Properties predicted by machine learning for known or invented materials (not calculations):

ML-r2SCAN predicts that Li and Ag on each other's sites in Li3AlGa2Ag6 (P-62m) (charge: 0) has an energy cost of swapping two nearby atoms of 0.09 eV.